A fitted model's guesses for materials that may not exist

When monoclinic Ag3TlSe2 (space group P21) is calculated with ML-r²SCAN, the ε(0) is 27.6.